Surrogate-model predictions

C2/m Ga2O3(100) on I41/amd ThCl4(001) was studied in ML-r²SCAN+rVV10, where its work of separation W_sep equals 0.43 J m-2. Within ML-r²SCAN+rVV10, Co(110) [Fm-3m] on top of Cu2SnTe3(101) [Imm2] is found to have a work of separation W_sep of 2.18 J m-2.